A machine-learned model estimated all of the following values to approximate the stated functional; they are not calculations or measurements. Some random noise has been added.

In ML-estimated r2SCAN+rVV10, the impurity-modified work of separation associated with β-gallia-type Ga2O3(100) covered first with S at an areal density of 7.1 nm^-2 and then with Rh(001) (remark: this method failed a lab check: a work of adhesion's change between two substrates) is about 0.36 J/m2.
We report the ML-estimated r2SCAN work of adhesion (energy per area to part the interface into relaxed surfaces, leaving the impurity where the energy is lower) for an interface holding O at a coverage of 0.22 ML between Pd(111) and Ti-ended aluminium diboride-type TiB2(0001) (remark: not checked against measurements) as 3.1 J/m².
If you need the defect-pair binding energy for the nearest-neighbour configuration of the Na interstitial and an extra Ru atom between lattice sites in Ge (Fd-3m) (remark: all defects neutral), ML-estimated HSE06 gives 1.1 eV.
This section concerns an extra Li atom between lattice sites at the interface of SiGe(110) with an overlayer of ErSb (rock salt) (remark: an idealized interface), whose segregation energy (negative when the best interface site is more stable than a site inside the semiconductor) in ML-estimated r2SCAN is -0.6 eV.
